Predictions of a model fitted to DFT for known or invented materials:

ML-HSE gives amorphous Si80Sr14Mg6 oxide (remark: a learned potential made the glass) a predicted electronic gap counting tail states of 5.51 eV.

ML-r²SCAN gives a-Y₀.₅₄Si₀.₃₉Ti₀.₀₇O₁.₇₃ (remark: a learned potential made the glass) a predicted electronic gap counting tail states of 3.66 eV.

ML-r²SCAN gives a-Si₀.₄₁Al₀.₃₄La₀.₂₅O₁.₇₀₅ (remark: a learned potential made the glass) a predicted electronic gap counting tail states of 4.37 eV.

ML-r²SCAN gives a-Ti₀.₄₈Mg₀.₄₂Si₀.₁O₁.₅₈ (remark: a learned potential made the glass) a predicted electronic gap counting tail states of 3.10 eV.

ML-HSE predicts that amorphous Ge21Sb12Te67 (remark: a learned potential made the glass) has a predicted bandgap without tail states of 1.19 eV.

ML-HSE predicts that a-Ge₂₅S₅₆Sb₇Sc₁₂ (remark: a learned potential made the glass) has a predicted bandgap without tail states of 2.48 eV.

ML-HSE predicts that a-Ga₄Ge₂₉Si₂₄Te₄₃ (remark: a learned potential made the glass) has a predicted bandgap without tail states of 1.46 eV.

ML-HSE gives a-La₀.₅₂Si₀.₄₁Y₀.₀₇O₁.₇₀₅ (remark: a learned potential made the glass) a predicted electronic gap counting tail states of 5.58 eV.

ML-HSE gives a-Si₀.₉₃Mg₀.₀₇O₁.₉₃ (remark: a learned potential made the glass) a predicted electronic gap counting tail states of 6.00 eV.

ML-r²SCAN+D3 gives a-Ge₁₂Hg₆Sb₃₅Se₄₇ (remark: a learned potential made the glass) a predicted bandgap without tail states of 1.28 eV.

ML-HSE gives a-Si₁₄Te₈₆ (remark: a learned potential made the glass) a predicted bandgap without tail states of 1.34 eV.

ML-r²SCAN predicts that a-Al₀.₄₃Hf₀.₃₈Si₀.₁₉O₁.₇₈₅ (remark: a learned potential made the glass) has a predicted electronic gap counting tail states of 4.30 eV.

ML-r²SCAN predicts that amorphous La44Si26Al20Y10 oxide (remark: a learned potential made the glass) has a predicted electronic gap counting tail states of 4.39 eV.

ML-r²SCAN gives melt-quenched amorphous SiO2-Ta2O5 (molar ratio 98:2) (remark: a learned potential made the glass) a predicted electronic gap counting tail states of 4.99 eV.

ML-r²SCAN predicts that a-Y₀.₅₂Si₀.₄₃La₀.₀₅O₁.₇₁₅ (remark: a learned potential made the glass) has a predicted electronic gap counting tail states of 4.56 eV.

ML-r²SCAN gives amorphous La74Al15As11 oxide (remark: a learned potential made the glass) a predicted electronic gap counting tail states of 3.85 eV.

ML-r²SCAN+D3 gives a-Ge₁₉S₄₉Sb₇Se₁₃Si₁₂ (remark: a learned potential made the glass) a predicted bandgap without tail states of 2.15 eV.

ML-r²SCAN predicts that a-Al₀.₈₄Sr₀.₁₆O₁.₄₂ (remark: a learned potential made the glass) has a predicted electronic gap counting tail states of 4.02 eV.

ML-r²SCAN+D3 gives amorphous Ga18Sb21S55Se6 (remark: a learned potential made the glass) a predicted bandgap without tail states of 1.79 eV.

ML-HSE predicts that amorphous Si68Al24Ti8 oxynitride with 14% N (remark: a learned potential made the glass) has a predicted electronic gap counting tail states of 3.69 eV.

ML-r²SCAN+D3 gives a-S₈₀Se₁₄Si₆ (remark: a learned potential made the glass) a predicted bandgap without tail states of 2.38 eV.

ML-r²SCAN gives a-Si₀.₆₇Ti₀.₁₈Al₀.₁₅O₁.₉₂₅ (remark: a learned potential made the glass) a predicted electronic gap counting tail states of 3.25 eV.

ML-r²SCAN+D3 gives a-Al₆As₉Se₈₅ (remark: a learned potential made the glass) a predicted bandgap without tail states of 1.54 eV.

ML-HSE gives amorphous Ta49Al26La19Si6 oxide (remark: a learned potential made the glass) a predicted electronic gap counting tail states of 5.04 eV.